Rough figures, taken from calculations and perturbed at random

formula; symmetry; system; method; +1/0 level, VBM-referenced [eV]
C; Fd-3m; N_C substitution paired with substitutional Sn on the C sublattice; approximate HSE06; 3.53